Machine-learning estimates, not calculations

When a complex of iron at the aluminum position and interstitial vanadium in corundum (Al2O3) is calculated with ML-HSE, the binding energy (positive if they attract) (Fermi level at the conduction band's bottom) is 1.23 eV.
When Ca on Zr's site next to interstitial Fe in HfZrO4 [Pc] (an ordered alloy) is calculated with surrogate HSE, the binding energy (positive if they attract) (Fermi level at mid-gap) is 0.8 eV.
When the (Zn_C–Li_i) defect complex in cubic diamond (C) is calculated with ML-predicted HSE, the binding energy (positive if they attract) (between neutral defects) is 5.89 eV.
When Ga on Zn's site next to interstitial Ni in wurtzite ZnO [P63mc] is calculated with ML-predicted HSE, the binding energy (positive if they attract) (Ga_Zn(+1) + Ni_i(0) → Ga_Zn–Ni_i(+1)) is -0.01 eV.